Machine-learning estimates, not calculations

formula	functional	remark	interface separation energy [J/m²]
divanadium carbide (010) deposited on magnesium antimonate (101)	ML-estimated r2SCAN+rVV10	this method failed a lab check: work of separation	3.92
silver(111) deposited on CaAg(001)	ML-estimated r2SCAN+rVV10	-	1.86